# Predictions of a model fitted to DFT for materials that may not exist

compound & symmetry & case & method & remark & result \\
\hline
non-crystalline GaAsSeS (atomic ratio Ga:As:Se:S = 5:66:12:17) & - & - & an ML model of a learned potential & - & density 4.20 g/cm³ \\
Ge/Al0.0625Ga0.9375As on GaAs(001) & - & - & ML-HSE06+SOC & this method failed a lab check & electron barrier from the first layer into the second 0.02 eV \\
Ba₅Hg₃O & P4/nmm & - & ML-r2SCAN+rVV10 & - & bulk modulus 27.8 GPa \\
ZrOs₂ on BeTe(110) & - & - & ML-r²SCAN & - & interface energy 0.77 J/m² \\
amorphous 90.1SrO·9.9B$_2$O$_3$ & - & - & ML-r2SCAN+rVV10 & a learned potential made the glass & formation energy -2.96 eV/atom \\
Pm-3m SrTiO3(100) on Pm-3m BaSnO3(100) & - & - & ML-r2SCAN+rVV10 with HSE06 band edges & - & valence offset (film less substrate) 0.42 eV \\
Y₂SbMnO₇ & C222₁ & - & ML-r²SCAN & - & predicted band gap 0.93 eV \\
Ta₃MnB₇ & Cmcm & (130) slab & ML-r²SCAN & - & surface energy 2.32 J/m2 \\